Neural-network predictions for real and hypothetical materials:

## Ti4V7WO28 (space group R3), (0001) face
ML-RPBE results
adsorption energy of Cl by RPBE: -0.22 eV